Ca2AsNbO6 (P21/c), (10-1) surface | ML-r²SCAN+U | E<sub>surf</sub> 0.65 J/m²
non-crystalline B<sub>0.74</sub>Si<sub>0.21</sub>Y<sub>0.05</sub>O<sub>1.605</sub> | ML-r²SCAN+rVV10 (remark: a learned potential made the glass) | mass density 2.15 g/cm³